At the ML-r2SCAN+rVV10 with HSE06 band edges level, the interface between Ni (001) and Nb2O5 (111) (B-type pentoxide type) shows an electron barrier of 0.56 eV.
According to ML-r2SCAN+rVV10 with HSE06 band edges, the interface between Tl (0001) and KCl (001) (rock salt type) has an electron barrier of 2.54 eV.
At the ML-r2SCAN+rVV10 with HSE06 band edges level, the interface between Nb (110) and MgTiO3 (0001) (ilmenite type) shows an electron barrier of 0.50 eV.
According to ML-r2SCAN+rVV10 with HSE06 band edges, the interface between Ba (110) and CeO2 (111) (fluorite type) has an electron barrier of 0.65 eV.
According to ML-r2SCAN+rVV10 with HSE06 band edges, the interface between CuPd (110) and MgAl2O4 (001) (spinel type) has an electron barrier of 3.58 eV.
According to ML-r2SCAN+rVV10 with HSE06 band edges, Nb(110) on CuAlO2(01−12) (delafossite structure) has an electron barrier of 1.72 eV.
At the ML-r2SCAN+rVV10 with HSE06 band edges level, the interface between Li (110) and CdF2 (111) (fluorite type) shows an electron barrier of -0.05 eV.
At the ML-r2SCAN+rVV10 with HSE06 band edges level, the interface between W (110) and SiC (10−10) (4H structure) shows an electron barrier of 1.54 eV.
At the ML-r2SCAN+rVV10 with HSE06 band edges level, the interface between Pt (001) and SnO2 (100) (rutile type) shows an electron barrier of 0.15 eV.
According to ML-r2SCAN+rVV10 with HSE06 band edges, the interface between Cr (110) and Pb-terminated PbTiO3 (100) (tetragonal perovskite type) has an electron barrier of 0.63 eV.
At the ML-r2SCAN+rVV10 with HSE06 band edges level, the interface between TiAl (101) and PbF2 (111) (fluorite type) shows an electron barrier of 1.94 eV.
According to ML-r2SCAN+rVV10 with HSE06 band edges, the interface between TiAl (101) and YF3 (111) (β-YF3 type) has an electron barrier of 3.29 eV.
According to ML-r2SCAN+rVV10 with HSE06 band edges, Pb(001) on SiO2(101) (α-cristobalite structure) has an electron barrier of 3.37 eV.
According to ML-r2SCAN+rVV10 with HSE06 band edges, the interface between Zr (0001) and SrHfO3 (001) (orthorhombic perovskite type) has an electron barrier of 1.03 eV.
At the ML-r2SCAN+rVV10 with HSE06 band edges level, the interface between Pb (001) and Sr-terminated SrZrO3 (010) (orthorhombic perovskite type) shows an electron barrier of 2.22 eV.
At the ML-r2SCAN+rVV10 with HSE06 band edges level, the interface between TiAl (101) and Y2Si2O7 (110) (thortveitite type) shows an electron barrier of 1.82 eV.
According to ML-r2SCAN+rVV10 with HSE06 band edges, RuAl(110) on ZnTiO3(0001) (ilmenite structure) has an electron barrier of 1.65 eV.
At the ML-r2SCAN+rVV10 with HSE06 band edges level, the interface between Li (110) and ZrO2 (001) (baddeleyite structure) shows an electron barrier of 0.58 eV.
At the ML-r2SCAN+rVV10 with HSE06 band edges level, Re(0001) on Si3N4(10−10) (α-silicon nitride structure) shows an electron barrier of 3.90 eV.
According to ML-r2SCAN+rVV10 with HSE06 band edges, Cu(001) on LaOCl(001) (matlockite structure) has an electron barrier of 1.57 eV.
At the ML-r2SCAN+rVV10 with HSE06 band edges level, Au(111) on ZnAl2O4(001) (spinel structure) shows an electron barrier of 3.19 eV.
According to ML-r2SCAN+rVV10 with HSE06 band edges, the interface between NiAl (110) and Ta2O5 (111) (B-type pentoxide type) has an electron barrier of 0.85 eV.
According to ML-r2SCAN+rVV10 with HSE06 band edges, the interface between Ru (0001) and SnO2 (110) (rutile type) has an electron barrier of 0.03 eV.
At the ML-r2SCAN+rVV10 with HSE06 band edges level, the interface between Os (0001) and NaCl (110) (rock salt type) shows an electron barrier of 2.84 eV.
At the ML-r2SCAN+rVV10 with HSE06 band edges level, Mo(110) on Ca-ended CaSnO3(010) (orthorhombic perovskite structure) shows an electron barrier of 0.07 eV.
According to ML-r2SCAN+rVV10 with HSE06 band edges, the interface between AgMg (110) and Li2SiO3 (100) (lithium metasilicate type) has an electron barrier of 2.42 eV.
According to ML-r2SCAN+rVV10 with HSE06 band edges, Al(001) on MgGa2O4(001) (spinel structure) has an electron barrier of 0.70 eV.
According to ML-r2SCAN+rVV10 with HSE06 band edges, the interface between Os (0001) and Ca-terminated CaZrO3 (010) (orthorhombic perovskite type) has an electron barrier of 2.13 eV.
At the ML-r2SCAN+rVV10 with HSE06 band edges level, the interface between CoAl (110) and LiGaO2 (100) (β-NaFeO2 type) shows an electron barrier of 1.44 eV.
At the ML-r2SCAN+rVV10 with HSE06 band edges level, the interface between CuAu (101) and La2SiO5 (−101) (X1 oxyorthosilicate type) shows an electron barrier of 3.18 eV.
According to ML-r2SCAN+rVV10 with HSE06 band edges, Ru(0001) on YF3(010) (β-YF3 structure) has an electron barrier of 3.81 eV.
At the ML-r2SCAN+rVV10 with HSE06 band edges level, Au(001) on GaPO4(01−12) (berlinite structure) shows an electron barrier of 2.75 eV.